Estimates for ideal, clean interfaces

Fm-3m Co2MnGe(110) on Fm-3m ScSe(100) by surrogate r2SCAN+rVV10 -> work of separation 2.1 J/m²
P6_222 niobium disilicide (10-11) on a Pnma barium disilicate (100) substrate by surrogate r2SCAN+rVV10 (remark: this method failed a lab check: work of separation) -> work of separation 0.6 J/m²
P6/mmm TiB2(10-12) on P63/mmc Ti2AlN(0001) by surrogate r2SCAN+rVV10 -> work of separation 4.5 J/m²
Fm-3m hafnium nitride (100) on a P-3m1 CaMg2As2 (0001) substrate by surrogate r2SCAN+rVV10 (remark: this method failed a lab check: work of separation) -> work of separation 1 J/m²